Surrogate-model predictions

[ML-estimated DFT-r2SCAN] bulk 2H-WS2, Br interstitial migration, q = -1: migration barrier = 0.84 eV